Neither calculated nor measured, every value below is a machine-learned model's estimate of what the named method would find. Some random noise has been added.

The complex binding energy (sum of the two neutral formation energies minus that of the neutral pair) for Zn occupying one Ge site and a single Ge vacancy side by side in Ge, according to ML-HSE06, is 1.2 eV.
The defect-pair binding energy (all species neutral, positive for attraction) that ML-HSE06 assigns to the S interstitial immediately neighbouring the O_Ge substitutional defect in Ge (Fd-3m) is 2.27 eV.
ML-HSE06 incremental binding energy (separate cluster and interstitial minus the combined complex, all neutral) for interstitial H attached to a vacancy whose nearest neighbours include three Al in Ge (Fd-3m): 2.3 eV.
Going by ML-HSE06, the pair binding energy (energy of the isolated neutral defects minus that of the neutral pair) for the nearest-neighbour pair of substitutional Se on the Ge site and Cd substituting for Ge in SiGe, ordered as zinc blende (the real alloy is random) should be 1.8 eV.
With exchange and correlation described by ML-HSE06, the pair binding strength (energy by which the neutral pair lies below its separate neutral constituents) for the O_i defect in the first coordination shell of Hf occupying one Si site in SiGe (F-43m) is about 1.5 eV.
The ML-HSE06 pairing energy (isolated neutral defects minus neutral pair, positive if bound) for the 1NN complex of Br on the Ge sublattice with H substituting for Ge in SiGe (F-43m) is 2.4 eV.
As for B on the Si sublattice next to the Hf_i defect in Si, the pair dissociation energy (energy needed to split the neutral pair into isolated neutral defects) with ML-HSE06 comes out at 1.9 eV.
Checked the ML-HSE06 defect binding energy (pair and separate parts all uncharged, positive means bound) for a complex of In occupying one Ge site and As at a site normally held by Si at nearest-neighbour separation in SiGe and got about 2.0 eV.
Based on ML-HSE06, the neutral-pair binding energy for a pair of adjacent defects in Si comprising O on a host lattice site and the vanadium interstitial is estimated at 2.5 eV.
